ML estimates (not first-principles results).

We ran ML-HSE06 + SOC on an InAs/In$_{0.375}$Al$_{0.625}$As$_{0.6875}$Sb$_{0.3125}$ heterostructure on a (001) In$_{0.75}$Al$_{0.25}$As substrate (remark: this method failed a lab check) and found that its valence band offset of the first layer with respect to the second layer is 0.03 eV.